# Approximate values from a learned model for known or invented materials (not simulated directly)

ML-r2SCAN+rVV10 with HSE06 band edges run on C2/c Cu6Sn5(001)/Cmce BaSiN2(010) Schottky contact (remark: this method failed a lab check) finished: n-type barrier height = 3.17 eV
ML-r2SCAN+rVV10 with HSE06 band edges run on F-43m ZnSe(111)A/P4_2/mnm GeO2(100) heterointerface finished: hole barrier from ZnSe into GeO2 = 3.40 eV
ML-r2SCAN run on Ag3Zr/a-ZrO2 interface (remark: a learned potential made the glass; this method failed a lab check) finished: metal gate effective work function = 3.82 eV
ML-HSE06 run on monoclinic K9Ta2Mn3Ag2F33 (C2/c) finished: clamped-ion dielectric permittivity ε(∞) = 2.27
ML-r2SCAN run on GdRuSbF (P4/nmm) finished: ΔHf = -1.89 eV/atom
ML-r2SCAN run on (109)-oriented tetragonal Ga8Al surface (I4/mmm) finished: workfunction = 4.22 eV
ML-r2SCAN run on amorphous Si81La10Al9 oxide (remark: a learned potential made the glass) finished: formation energy per atom = -3.02 eV/atom
ML-r2SCAN run on Cd3Ru/a-Al2O3 interface (remark: a learned potential made the glass) finished: unrelaxed interfacial separation energy per unit area = 0.56 J/m²
ML-r2SCAN run on monoclinic Y5AsP3 (Cm), neutral P vacancy defect (Vac(P)), in the phosphorus-rich limit finished: formation energy E_f = 4.41 eV
ML-r2SCAN run on orthorhombic Ca8Ag4SnPPd6 (Amm2) finished: shear modulus G = 24.3 GPa
an ML model of a dielectric-dependent hybrid+SOC run on interface of La0.5Bi0.5ScO3 with PbSnO3 (substrate: NdScO3(001)) (remark: this method failed a lab check) finished: hole barrier from La0.5Bi0.5ScO3 into PbSnO3 = 0.20 eV
ML-r2SCAN run on (11-20)-oriented rhombohedral Ac2In2S surface (R3m) finished: workfunction = 3.27 eV
ML-HSE06 run on monoclinic LaY3Se6 (P2_1/m), vanadium-on-La substitution (remark: further charges may be stable) finished: (0/−) charge transition level above the VBM = 0.69 eV
ML-HSE06 run on (11-20)-oriented hexagonal MnS surface (P6_3mc), from the bulk band edges finished: ionization potential = 6.82 eV
ML-r2SCAN run on Ca2Sc6Cu12Ni3B (Amm2) finished: ħω_p = 3.07 eV
ML-RPBE run on CaMgGa3 (Cmcm), (130) surface finished: Ead of N using RPBE = -0.22 eV